Machine-learning estimates for real and hypothetical materials (not calculations).

GaN with a Hf0.8Y0.2Te1.9 overlayer by ML-r2SCAN with hybrid band edges (remark: a learned potential made the glass; this method failed a lab check) => electron injection barrier 1.0 eV